Machine-learning estimates (not calculations).

TcCuO<sub>4</sub> (space group P-1, No. 2)
functional: ML-DFT-r2SCAN
Debye temperature θ<sub>D</sub>: 296 K

BaGdCuSe3 (space group Cmcm)
functional: ML-r2SCAN+rVV10
zone-center wavenumber ν<sub>LO</sub> of the highest longitudinal mode: 210 cm^-1

TiLu<sub>4</sub>N<sub>5</sub> (space group I4/m, No. 87)
functional: ML-DFT-r2SCAN
12 component of the elastic stiffness tensor in Voigt notation: 97 GPa

Sr2MgUO6 (space group P21/c)
functional: ML-DD-r2SCANH
E<sub>g</sub>^dir − E<sub>g</sub> (DD-r2SCANH): 0.012 eV